Formula; Space group; Case; Theory; Remark; Acceptor level (0/−) above Ev [eV]
ZnGa₂SiP₄; No. 121; P monovacancy (VP); ML-HSE06; further charges may be stable; 1.31
CdSiAsP; No. 24; Al at the Si position (AlSi); ML-DD-RSH-CAM; further charges may be stable; 0.01